Within ML-r2SCAN meta-GGA, the (001) facet of Ca2 Ge6 Pd1 (C2/m) is found to have a workfunction of 4.28 eV.

amorphous TeSe (atomic ratio Te:Se = 11:89) was studied in an ML model of a learned potential, where its density ρ equals 4.31 g/cm3.

Within ML-r2SCAN meta-GGA, amorphous ZrFeCuB (atomic ratio Zr:Fe:Cu:B = 48:26:17:9) (remark: a learned potential made the glass) is found to have a density ρ of 7.02 g/cm3.

Within ML-r²SCAN+rVV10 with HSE06 band edges, I41/a BaMoO4(112) on Pnma YF3(101) is found to have a valence band offset E_v(BaMoO4) − E_v(YF3) of 2.27 eV.